According to ML-r²SCAN, Sc5Rh (space group Cmmm) has a plasma frequency of 2.16 eV.